Estimated by a model fitted to DFT

3C-SiC, S(C) diffusing via V(C) in charge state -2 by ML-r2SCAN -> kinetic barrier to long-range diffusion 4.33 eV